Q: What does ML-r2SCAN+rVV10 give for Sr₃Cd₃Po₄Br₄ [C2/c, #15]?
A: The bulk modulus K is 24.6 GPa.

Q: What does ML-DFT (r2SCAN) give for TaW₂C₃ [P6₃/mmc, #194]?
A: The bulk modulus K is 367 GPa.

Q: What does ML-DFT (r2SCAN) give for MoS₃ [P3̄m1, #164]?
A: The bulk modulus K is 33.1 GPa.

Task: estimate the ML-DFT (r2SCAN) result for Mn₆RuGa [P4/m, #83].
Answer: bulk modulus K 102 GPa